# Approximate values from a learned model for real and hypothetical materials (not simulated directly)

Task: estimate the ML-r²SCAN+rVV10 result for monoclinic Ta<sub>2</sub>WTe<sub>2</sub>S<sub>4</sub> (Cm, #8).
Answer: cohesive energy with spin-orbit coupling 5.34 eV/atom

Q: What does ML-r2SCAN meta-GGA give for cubic HfCoRuGa (F-43m, #216)?
A: The cohesive energy with spin-orbit coupling is 5.47 eV/atom.